Pd4Ag7Au [P-1] was studied in ML-r2SCAN, quasi-harmonic to first order, where its mean linear thermal expansion at 300 K by r2SCAN equals 16 10⁻⁶/K. Within ML-r2SCAN+rVV10, C8H6TbNO8 [P-1] is found to have a hole mass of 11 m_e. Within ML-r2SCAN meta-GGA, Fe2PtO5 [Cmcm] is found to have a bulk modulus of 183 GPa. Within ML-r2SCAN+rVV10, non-crystalline S6Te89W5 (remark: a learned potential made the glass) is found to have a formation energy of 0.1 eV/atom.